Machine-learning estimates, not calculations

formula; symmetry; system; method; remark; Ec − ε(1+/0) [eV]
alpha-quartz SiO2; P3221; B on Si's site next to interstitial O; ML-predicted HSE06; shallow levels aren't counted; 6.55